Approximate values from a learned model for real and hypothetical materials.

We ran an ML model of the study of a defect (r2SCAN+rVV10, against HSE06's band edges) on La on Pb's site in PbPtBr6 [C2/c] (remark: further charges may be stable) and found that its defect's formation energy in mid-gap, under the growth that favours it is 0.54 eV.
We ran ML-r2SCAN+rVV10 with HSE06 band edges on the Ge_{S} defect in Ga2Ge2S7 [Cmc2_1, orthorhombic] (under the most favorable growth conditions for the defect) (remark: further charges may be stable) and found that its formation energy with Fermi level in mid gap is 1.68 eV.
When the V_{S} defect in radium strontium sulfide (Ra3SrS4) [Cmmm, orthorhombic] (under the most favorable growth conditions for the defect) is calculated with ML-r2SCAN with HSE06 band edges (remark: further charges may be stable), the formation energy with Fermi level in mid gap is -1.05 eV.
When the Zn_{Ga} defect in Rh2O3(II)-type Ga2O3 (under the most favorable growth conditions for the defect) is calculated with ML-r2SCAN with HSE06 band edges (remark: further charges may be stable), the formation energy with Fermi level in mid gap is 1.66 eV.